Estimated by a model fitted to DFT

## film of orthorhombic Sr2Nb2O7(010) on cubic BaSnO3(110)
ML-predicted r2SCAN+rVV10 results
work of separation: 1.16 J/m²

## film of β-W(100) on tetragonal TiAl(110)
ML-predicted r2SCAN+rVV10 results
work of separation: 4.45 J/m²

## film of rock-salt HoS(100) on C15 NdPt2(111)
ML-predicted r2SCAN+rVV10 results
work of separation: 1.99 J/m²

## film of hexagonal WN(0001) on cubic Nb3Pt(110)
ML-predicted r2SCAN+rVV10 results
work of separation: 6.02 J/m²

## P63/mmc Cr2AlC(0001) on Cmcm HfGe2(021)
ML-predicted r2SCAN+rVV10 results
work of separation: 3.88 J/m²

## I41/amd TiO2(101) on F-43m NbFeSb(110)
ML-predicted r2SCAN+rVV10 results
work of separation: 1.5 J/m²

## C2/m Ta2Te3(20-1) on Cmcm HfSi2(010)
ML-predicted r2SCAN+rVV10 results
work of separation: 1.31 J/m²

## Fm-3m HfN(100) on Pmn21 Te2SO7(010)
ML-predicted r2SCAN+rVV10 results
remark: this method failed a lab check: work of separation
work of separation: 1.46 J/m²